Machine-learning estimates for possibly hypothetical materials (not first-principles results).

ML-r2SCAN with HSE06 band edges gives N on Al's site in InAl3N4 (Cm) (remark: further charges may be stable) a trap level E_t − E_v (0/+1) of 1.6 eV.